Rough figures, taken from calculations and perturbed at random

We ran approximate HSE06 on Al on Ga's site next to As on N's site in wurtzite GaN and found that its E(+1/0) − E_VBM is 0.6 eV.